ML-DFT-r2SCAN gives MnGa2Al6 in No. 189 a shear modulus of 36.3 GPa.